This document contains no calculations or measurements, only machine-learned estimates of what each named method would give. Some random noise has been added.

The ML-predicted r2SCAN interface segregation energy for the PtGe$_2$/Si (100) interface with one Pd atom in an interstitial position (remark: an idealized interface) is about -1.4 eV.
Within ML-predicted HSE06, the interstitial trapping energy for one Ag atom in an interstitial position added to the dopant-decorated vacancy BeV in diamond-cubic Ge (Fd-3m) (remark: all defects neutral) comes to about 3.4 eV.
For a nearest-neighbor As<sub>F</sub>–H<sub>i</sub> pair in cubic calcium fluoride, we find the ML-predicted HSE06 pair binding energy for neutral pair from neutral constituents (isolated defects minus complex) to be 5.3 eV.
The ML-predicted HSE06 prediction for the interstitial trapping energy (energy before capture minus energy after, neutral charge states throughout) of an interstitial Zn atom added to the vacancy-centred ZnV cluster in elemental silicon is about 4.3 eV.
For the capture energy (drop in energy on adding one neutral interstitial to the neutral cluster) for interstitial F attached to a complex of one vacancy and one Bi on adjoining lattice sites in diamond-cubic Ge (Fd-3m), the ML-predicted HSE06 value is about 1.8 eV.
Method: ML-predicted r2SCAN; property: work of separation after relaxation; structure: Mo (110) on HfO$_2$ (101) (tetragonal zirconia structure) with Al at 5.9 atoms per nm² where the two meet (remark: not checked against measurements); value: about 0.88 J m-2.
Here the capture energy (drop in energy on adding one neutral interstitial to the neutral cluster) for the Te2V cluster in silicon with interstitial Pd attached is given by ML-predicted HSE06 as about 2.5 eV.
With exchange and correlation described by ML-predicted r²SCAN+rVV10, the interfacial work of separation for the Co (0001)/La$_2$SiO$_5$ (100) (X1 oxyorthosilicate structure) interface with 9.5e14 H atoms per square centimetre (remark: this method failed a lab check: a work of adhesion's change between two substrates) is about 0.75 J m-2.
If ML-predicted HSE06 is used for the chlorine–hafnium complex (Cl_i–Hf_Ge) in diamond-cubic Ge, the resulting E_b for neutral pair from neutral constituents (> 0 is attractive) is 1.2 eV.
In this work, the relaxed work of separation for the Y (0001)-on-YF$_3$ (010) (β-YF3 structure) interface carrying 5.4 atoms of B per square nanometre (remark: not checked against measurements) at the ML-predicted r2SCAN level is about 1.1 J m-2.
If ML-predicted r2SCAN is used for an interface between Al$_2$Mg$_2$O$_5$ and Si (100) containing an interstitial Zr atom (remark: an idealized interface; a learned potential made the glass), the resulting dopant segregation energy (best interface site relative to the semiconductor interior, negative if the interface is preferred) is about -0.1 eV.
Within ML-predicted HSE06, the stepwise interstitial binding energy for a single Bi4V defect in silicon-I with the C interstitial attached (remark: all defects neutral) comes to about 0.8 eV.
Method: ML-predicted r2SCAN; property: interfacial segregation energy (energy at the preferred interface site, taking the semiconductor interior as zero); structure: Al substituting for Si at the interface between NbB and Si (100) (remark: an idealized interface); value: -1.7 eV.
Result for the Ca/Si (100) interface with an extra W atom between lattice sites (remark: an idealized interface), ML-predicted r2SCAN level, segregation energy per dopant atom: -1.73 eV.
Note on La_{Si}–F_{i} in zinc-blende Si0.5Ge0.5 (long-range-ordered alloy): pairing energy for neutral pair from neutral constituents (positive means attraction) with ML-predicted HSE06 is about 1.7 eV.
